Machine-learning estimates, not calculations

We ran ML-predicted HSE on C<sub>Al</sub>-P<sub>O</sub> in sapphire (Al<sub>2</sub>O<sub>3</sub>) (remark: shallow levels aren't counted) and found that its (6+/4+) thermodynamic transition level above the valence band edge is 0.32 eV.
We ran ML-predicted HSE on I migration by the vacancy mechanism in GaP (space group F-43m) (zinc-blende, on P's site, paired with a vacancy of P, charge +3) and found that its migration barrier is 2.87 eV.
We ran ML-predicted HSE on Br on O's site next to Na on Si's site in alpha-quartz SiO2 (space group P3221) and found that its complex binding energy (energy cost of separating the pair) for E<sub>F</sub> at the VBM is 2.22 eV.
When Al on In's site next to Ta on In's site in zinc-blende InP (space group F-43m) is calculated with estimated HSE, the complex binding energy (energy cost of separating the pair) for (Al<sub>In</sub>–Ta<sub>In</sub>)<sup>••</sup> formed from Al<sub>In</sub><sup>×</sup> + Ta<sub>In</sub><sup>••</sup> is -0.05 eV.
We ran ML-predicted HSE on Se<sub>O</sub>-F<sub>i</sub> in monoclinic ZrO<sub>2</sub> (space group P2<sub>1</sub>/c) (remark: shallow levels aren't counted) and found that its (3+/2+) thermodynamic transition level above the valence band edge is 1.15 eV.
When Mo on In's site next to Ti on In's site in bixbyite In2O3 (space group Ia-3) is calculated with ML-HSE, the complex binding energy (energy cost of separating the pair) for (Mo<sub>In</sub>–Ti<sub>In</sub>)<sup>••</sup> formed from Mo<sub>In</sub><sup>•</sup> + Ti<sub>In</sub><sup>•</sup> is -0.29 eV.
We ran ML-HSE on Al<sub>C</sub>-Cu<sub>C</sub> in 4H-SiC and found that its complex binding energy (energy cost of separating the pair) for (Al<sub>C</sub>–Cu<sub>C</sub>)′ formed from Al<sub>C</sub>′ + Cu<sub>C</sub><sup>×</sup> is 1.1 eV.
We ran ML-predicted r²SCAN on Ar<sub>i</sub> migration in β-Ga<sub>2</sub>O<sub>3</sub> (2+ charge state) and found that its migration barrier is 0.86 eV.
When Ga<sub>Zn</sub>-Sr<sub>Zn</sub> in zinc oxide ZnO is calculated with ML-estimated HSE, the complex binding energy (energy cost of separating the pair) for neutral pair from neutral constituents is 0.05 eV.
When Se on O's site next to interstitial N in monoclinic HfO2 (space group P21/c) is calculated with ML-estimated HSE (remark: shallow levels aren't counted), the (5+/4+) thermodynamic transition level above the valence band edge is 0.82 eV.
We ran surrogate HSE on C on N's site next to Hf on Ga's site in wurtzite GaN (space group P63mc) and found that its complex binding energy (energy cost of separating the pair) for E<sub>F</sub> at the CBM is 0.5 eV.
When Pt<sub>i</sub> migration in rutile GeO<sub>2</sub> (2+ charge state) is calculated with surrogate r²SCAN, the migration barrier is 1.14 eV.